According to ML-r2SCAN meta-GGA, ZrOs/Ge (110) has an interface energy of 0.60 J m⁻². At the ML-r2SCAN meta-GGA level, VPd3/Si (110), with interfacial F shows an interface energy of -1.59 J m⁻².